# ML estimates for real and hypothetical materials (not simulated directly)

Calculations on monolayer PtS2 on AuIn2(111) with ML-r2SCAN+rVV10 with HSE06 band edges (remark: this method failed a lab check) yield an electron Schottky barrier of 0.81 eV.

With ML-r2SCAN+rVV10 with HSE06 band edges, we obtain for monolayer MoS2 on 1T-TaS2 (remark: this method failed a lab check) an electron Schottky barrier of 1.06 eV.

With ML-r2SCAN+rVV10 with HSE06 band edges, we obtain for single-layer tin monoxide in contact with rhenium (0001) (remark: this method failed a lab check) an electron Schottky barrier of 1.59 eV.

With ML-r2SCAN+rVV10 with HSE06 band edges, we obtain for single-layer gallium selenide in contact with PdBi2 (remark: this method failed a lab check) an electron Schottky barrier of 0.51 eV.

With ML-r2SCAN+rVV10 with HSE06 band edges, we obtain for single-layer tin monosulfide in contact with Td-MoTe2 (remark: this method failed a lab check) an electron Schottky barrier of 1.62 eV.

Calculations on single-layer bismuth selenide in contact with silver (110) with ML-r2SCAN+rVV10 with HSE06 band edges (remark: this method failed a lab check) yield an electron Schottky barrier of -0.89 eV.

Calculations on single-layer gallium telluride in contact with cobalt disilicide (110) with ML-r2SCAN+rVV10 with HSE06 band edges (remark: this method failed a lab check) yield an electron Schottky barrier of 0.64 eV.

With ML-r2SCAN+rVV10 with HSE06 band edges, we obtain for single-layer antimonene in contact with ruthenium (10-11) (remark: this method failed a lab check) an electron Schottky barrier of 0.95 eV.

Calculations on single-layer h-BN in contact with scandium (0001) with ML-r2SCAN+rVV10 with HSE06 band edges (remark: this method failed a lab check) yield an electron Schottky barrier of 1.57 eV.

Calculations on single-layer platinum ditelluride in contact with vanadium diselenide with ML-r2SCAN+rVV10 with HSE06 band edges (remark: this method failed a lab check) yield an electron Schottky barrier of 0.83 eV.

Calculations on single-layer molybdenum ditelluride in contact with iron (110) with ML-r2SCAN+rVV10 with HSE06 band edges (remark: this method failed a lab check) yield an electron Schottky barrier of 0.67 eV.

Calculations on single-layer bismuth selenide in contact with zinc (0001) with ML-r2SCAN+rVV10 with HSE06 band edges (remark: this method failed a lab check) yield an electron Schottky barrier of -0.78 eV.